Machine-learning estimates, not calculations

compound & symmetry & case & functional & remark & result \\
\hline
BAs & F-43m & La migration by the vacancy mechanism, zinc-blende, on B's site, paired with a vacancy of B, charge +3 & surrogate DFT-r2SCAN & - & migration barrier 4.02 eV \\
α-quartz GeO2 & P3121 & Al on Ge's site next to Cu on Ge's site & estimated DFT-HSE06 & shallow levels aren't counted & (-/2-) level relative to the valence band maximum 2.51 eV \\
β-Ga2O3 & C2/m & Sr on Ga's site next to interstitial Ga & estimated DFT-HSE06 & - & binding energy of the complex (E$_{F}$ at midgap, energy released on pairing) 1.67 eV \\
wurtzite GaN & - & Va$_{\mathrm{Ga}}$–K$_{\mathrm{i}}$ complex & ML-estimated DFT-HSE06 & shallow levels aren't counted & (0/-) level relative to the valence band maximum 1.22 eV \\
monoclinic HfO2 & P21/c & Mg on Hf's site next to interstitial Mn & ML-estimated DFT-HSE06 & - & binding energy of the complex (Mg$_{\mathrm{Hf}}^{0}$ + Mn$_{\mathrm{i}}^{3+}$ → (Mg$_{\mathrm{Hf}}$–Mn$_{\mathrm{i}}$)$^{3+}$, energy released on pairing) 3.06 eV \\
rutile SnO$_{2}$ & - & Cl$_{\mathrm{O}}$–Hf$_{\mathrm{Sn}}$ complex & ML-estimated DFT-HSE06 & shallow levels aren't counted & (3+/+) level relative to the valence band maximum 0.15 eV \\
cubic Sc2O3 & Ia-3 & Re on Sc's site next to Si on Sc's site & ML-estimated DFT-HSE06 & - & binding energy of the complex (neutral defects, energy released on pairing) 0.75 eV \\
ZnSe & F-43m & Sc migration by the vacancy mechanism, zinc-blende, on Zn's site, paired with a vacancy of Zn, charge -1 & ML-predicted DFT-r2SCAN & - & migration barrier 1.47 eV \\
alpha-BeO & - & Sr$_{\mathrm{Be}}$–Zn$_{\mathrm{Be}}$ complex & ML-DFT-HSE06 & shallow levels aren't counted & (+/0) level's depth below the conduction band minimum 7.99 eV \\
molybdenite (MoS$_{2}$) & P6$_{3}$/mmc, hexagonal & Sr$_{\mathrm{Mo}}$–W$_{\mathrm{Mo}}$ complex & ML-estimated DFT-HSE06 & shallow levels aren't counted & (-/2-) level relative to the valence band maximum 0.7 eV \\
Si-I & - & Mn$_{\mathrm{i}}$–Na$_{\mathrm{i}}$ complex & estimated DFT-HSE06 & - & binding energy of the complex (E$_{F}$ at midgap, energy released on pairing) -0.05 eV \\
zircon-type HfSiO$_{4}$ & - & La$_{\mathrm{Hf}}$–Sr$_{\mathrm{Hf}}$ complex & ML-estimated DFT-HSE06 & - & binding energy of the complex (La$_{\mathrm{Hf}}^{0}$ + Sr$_{\mathrm{Hf}}^{+}$ → (La$_{\mathrm{Hf}}$–Sr$_{\mathrm{Hf}}$)$^{+}$, energy released on pairing) 0.13 eV \\
zinc-blende AlAs & F$\bar{4}$3m, cubic & zinc diffusing interstitially, neutral charge state & estimated DFT-r2SCAN & - & migration barrier 0.89 eV \\
h-BN & P6$_{3}$/mmc, hexagonal & Br$_{\mathrm{N}}$–I$_{\mathrm{N}}$ complex & estimated DFT-HSE06 & shallow levels aren't counted & (4+/2+) level relative to the valence band maximum 2.11 eV \\
rhombohedral LiTaO$_{3}$ & R3c, rhombohedral & cobalt diffusing interstitially, 2+ charge state & estimated DFT-r2SCAN & - & migration barrier 1.86 eV \\
4H-SiC & P6$_{3}$mc, hexagonal & ruthenium diffusing interstitially, 1+ charge state & ML-DFT-r2SCAN & - & migration barrier 2.32 eV \\
2H-WSe$_{2}$ & - & N$_{\mathrm{Se}}$–P$_{\mathrm{Se}}$ complex & ML-predicted DFT-HSE06 & shallow levels aren't counted & (-/2-) level relative to the valence band maximum 0.61 eV \\
B4 ZnO & - & Ga$_{\mathrm{Zn}}$–P$_{\mathrm{O}}$ complex & surrogate DFT-HSE06 & - & binding energy of the complex (Ga$_{\mathrm{Zn}}^{+}$ + P$_{\mathrm{O}}^{+}$ → (Ga$_{\mathrm{Zn}}$–P$_{\mathrm{O}}$)$^{2+}$, energy released on pairing) -0.54 eV \\
bixbyite In$_{2}$O$_{3}$ & - & B$_{\mathrm{In}}$–P$_{\mathrm{In}}$ complex & ML-DFT-HSE06 & - & binding energy of the complex (B$_{\mathrm{In}}^{+}$ + P$_{\mathrm{In}}^{2+}$ → (B$_{\mathrm{In}}$–P$_{\mathrm{In}}$)$^{3+}$, energy released on pairing) 0.51 eV \\
corundum Al$_{2}$O$_{3}$ & R$\bar{3}$c, rhombohedral & silver diffusing interstitially, neutral charge state & ML-estimated DFT-r2SCAN & - & migration barrier 1.26 eV \\
ZnTe & F-43m & Fe migration by the interstitial mechanism, zinc-blende, charge +2 & surrogate DFT-r2SCAN & - & migration barrier 0.59 eV \\
diamond-cubic Ge & Fd$\bar{3}$m, cubic & diffusion of germanium-site silver via germanium vacancies, 1+ charge state & surrogate DFT-r2SCAN & - & migration barrier 0.95 eV \\
w-AlN & - & W$_{\mathrm{Al}}$–Li$_{\mathrm{i}}$ complex & ML-estimated DFT-HSE06 & - & binding energy of the complex (W$_{\mathrm{Al}}^{+}$ + Li$_{\mathrm{i}}^{+}$ → (W$_{\mathrm{Al}}$–Li$_{\mathrm{i}}$)$^{2+}$, energy released on pairing) -0.29 eV \\
Ru & P63/mmc & O migration by the vacancy mechanism, hcp, on Ru's site, paired with a vacancy of Ru & ML-DFT-r2SCAN & - & migration barrier 1.68 eV \\
tetragonal SrTiO3 & I4/mcm & Na on Ti's site next to interstitial N & ML-predicted DFT-HSE06 & shallow levels aren't counted & (-/2-) level relative to the valence band maximum 1.65 eV \\
ordered Hf$_{0.5}$Zr$_{0.5}$O$_{2}$ & Pc, monoclinic & B$_{\mathrm{Zr}}$–Fe$_{\mathrm{i}}$ complex, ordered alloy & ML-DFT-HSE06 & shallow levels aren't counted & (-/2-) level relative to the valence band maximum 5.15 eV \\
monoclinic ZrO$_{2}$ & P2$_{1}$/c, monoclinic & C$_{\mathrm{O}}$–Cu$_{\mathrm{Zr}}$ complex & ML-DFT-HSE06 & shallow levels aren't counted & (3+/2+) level's depth below the conduction band minimum 2.78 eV \\
C & Fd-3m & P on C's site next to interstitial Cr & ML-predicted DFT-HSE06 & - & binding energy of the complex (P$_{\mathrm{C}}^{0}$ + Cr$_{\mathrm{i}}^{-}$ → (P$_{\mathrm{C}}$–Cr$_{\mathrm{i}}$)$^{-}$, energy released on pairing) 2.84 eV \\
beta-Si$_{3}$N$_{4}$ & - & Al$_{\mathrm{Si}}$–Mn$_{\mathrm{Si}}$ complex & ML-predicted DFT-HSE06 & shallow levels aren't counted & (2-/3-) level's depth below the conduction band minimum 1.82 eV \\
fluorite-type CaF$_{2}$ & Fm$\bar{3}$m, cubic & indium diffusing interstitially, 1+ charge state & ML-predicted DFT-r2SCAN & - & migration barrier 1.14 eV \\
zinc-blende GaSb & - & C$_{\mathrm{Ga}}$–N$_{\mathrm{Sb}}$ complex & ML-DFT-HSE06 & - & binding energy of the complex (C$_{\mathrm{Ga}}^{-}$ + N$_{\mathrm{Sb}}^{0}$ → (C$_{\mathrm{Ga}}$–N$_{\mathrm{Sb}}$)$^{-}$, energy released on pairing) 0.53 eV \\
alpha-SnO & P4/nmm & Ga on O's site next to Ta on Sn's site & estimated DFT-HSE06 & - & binding energy of the complex (Ga$_{\mathrm{O}}^{+}$ + Ta$_{\mathrm{Sn}}^{+}$ → (Ga$_{\mathrm{O}}$–Ta$_{\mathrm{Sn}}$)$^{2+}$, energy released on pairing) 0.17 eV \\